Surrogate-model predictions:

Crystal	Symmetry	Theory	Remark	Result
La2OS2	Ibam	ML-r²SCAN+rVV10	-	zero point energy 37.4 meV/atom
MoWC2	Pmm2	ML-r2SCAN meta-GGA	-	elastic constant (C66) 250.7 GPa
CoRu6W5	Immm	ML-r2SCAN meta-GGA	-	interband ε2 (2 eV) 38.9
Nb3RhTi2	Fddd	ML-r2SCAN meta-GGA	-	states at the Fermi level 1.03 per eV per atom
Be2NaRb3H8	P-3m1	ML-r²SCAN + SOC	-	valence spin splitting 0.00 meV
In9Sc2Er	Immm	ML-r2SCAN meta-GGA	-	Poisson ratio 0.317
melt-quenched amorphous Al19Sc13.6Si6.2O61.2	-	ML-r²SCAN+rVV10	a learned potential made the glass	mean coordination of the cations 4.90
Pb2RhSc3Mg2O12	R3	ML-r2SCAN meta-GGA	-	Debye temperature of the mean phonon frequency 675 K